Estimated by a model fitted to DFT

| compound | symmetry | system | functional | remark | transition level above valence band (+3/+2) [eV] |
|---|---|---|---|---|---|
| polar orthorhombic hafnium dioxide | #29 | Si_{Hf}-N_{i} pair | ML-HSE06 | shallow levels aren't counted | 1.83 |